Estimated by a model fitted to DFT

ML-HSE06 predicts that a complex of a single K atom replacing Si and Se on the N sublattice at nearest-neighbour separation in β-Si3N4 (remark: shallow levels aren't counted) has a transition level above valence band (-1/-2) of 2.37 eV.

estimated HSE06 gives the first-neighbour pair formed by an extra H atom between lattice sites and one Na atom in place of a host W atom in 2H-WS2 (P63/mmc) a binding energy with the Fermi level at the valence band's top of 1.53 eV.